A fitted model's guesses for real and hypothetical materials.

[ML-r2SCAN with HSE06 band edges] AuCu₃/germanium(001) Schottky junction (remark: this method failed a lab check): Schottky barrier Φn = 0.59 eV
[ML-r2SCAN] HfW2 on BAs(001): specific interfacial energy = 0.98 J/m²
[ML-r2SCAN with HSE06 band edges] MgIr₂/aluminum nitride (000-1) Schottky junction (remark: this method failed a lab check): Schottky barrier Φn = 2.33 eV
[ML-HSE06 + SOC] In₀.₁₂₅Al₀.₃₁₂₅Ga₀.₅₆₂₅As/Si₁₋ₓGeₓ (x = 0.75) (substrate: Si₀.₅Ge₀.₅(001)) (remark: this method failed a lab check): band offset VBM(In₀.₁₂₅Al₀.₃₁₂₅Ga₀.₅₆₂₅As) − VBM(Si₀.₂₅Ge₀.₇₅) = -0.43 eV
[ML-HSE06] InCs₃Sb₂ (P-1, triclinic): optical permittivity ε_opt = 6.36
[ML-r2SCAN] C15b MgNi₄Gd (100): E_ads(O) from r2SCAN = -1.61 eV
[ML-r2SCAN] AlRuLa (P321, trigonal): plasma frequency = 1.97 eV
[ML-r2SCAN] HgGd₂O₄ (C2/m, monoclinic): effective mass of holes = 3.6 mₑ
[ML-r2SCAN, from the Fermi surface] AcPb₂Ba₃Te₉ (P-1, triclinic): average plasma frequency = 2.29 eV
[ML-HSE06 + SOC] In₀.₆₈₇₅Al₀.₂₅Ga₀.₀₆₂₅As₀.₅P₀.₅/Zn₀.₈₁₂₅Cd₀.₁₈₇₅S₀.₅₆₂₅Se₀.₄₃₇₅ (substrate: GaAs(001)) (remark: this method failed a lab check): band offset CBM(Zn₀.₈₁₂₅Cd₀.₁₈₇₅S₀.₅₆₂₅Se₀.₄₃₇₅) − CBM(In₀.₆₈₇₅Al₀.₂₅Ga₀.₀₆₂₅As₀.₅P₀.₅) = 0.04 eV
[ML-r2SCAN+rVV10 with HSE06 band edges] Zn₂PN₃(100)/tin dioxide (110) stack: band offset VBM(Zn₂PN₃) − VBM(SnO₂) = 2.16 eV
[ML-r2SCAN] Mn₁₅Fe₂Te₄Pd (P-1, triclinic): shear modulus μ = 30.3 GPa